Estimates, from a fitted model

# ML-estimated formation enthalpy per atom [eV/atom]; ML-estimated total thermal conductivity [W/(m K)]; ML-estimated volume per atom [Å³]; ML-estimated highest Γ-point phonon frequency [THz]
orthorhombic Mn2CaO3 (space group No. 71) -2.44 4.74 12.02 14
K2C2S4 -0.58 1.66 24.0 38
PbCoS2O9 -1.43 1.97 12.48 37
TaLi7TeO9 -2.32 1.96 9.31 23
Sb11Ni2 -0.09 19.6 25.4 5.9
CeAgF4 -3.36 1.43 14.86 12
TiSmO4 -3.56 2.30 12.25 23
Zr0.7Hf0.3ClO0.43 -2.28 2.39 19.57 17
Cs2TePbCl10 -1.26 0.387 31.6 10
GaClO -1.89 6.4 18.45 23
HgCs3Br4 -1.69 0.438 41.1 3.7
Ag2EuBr2Cl2 -1.45 0.51 26.8 6.8
RbBrO2F2 -1.16 0.70 18.51 23
cubic ZnNaN (space group No. 216) -0.23 7.6 12.68 12
AlIO (space group Pmmn) -2.21 4.42 22.4 25
LaMnMoO8 -2.17 1.81 14.86 30
Cd2Si 0.02 7.4 21.9 6.2
NiC 0.16 32.5 8.58 26
PH2 (space group I4/mmm) 0.01 5.3 13.49 84
cubic Mg24Gd5 (space group No. 217) -0.07 16.6 25.1 8.5
Hf0.93Y0.07O2 -3.88 4.10 11.53 23
Tl4SnSe4 -0.41 0.281 29.8 6.0
Y4GeTe7 -1.33 0.83 30.3 5.8
ZnN4 0.48 2.63 13.85 68
PtTa -0.65 38.0 16.00 5.2
Nb2Te3 -0.55 2.10 24.8 7.8
GaRbF4 -3.06 2.55 14.89 17
Y2Ge5O13 -2.52 5.4 11.77 26
Ho2Se3 -2.10 1.98 27.1 6.2
Bi2ZrO5 -2.17 1.65 14.48 22
Ca4SiCO4 -2.63 2.79 14.82 32
Mn2.41In0.59O4 -2.01 4.13 11.20 20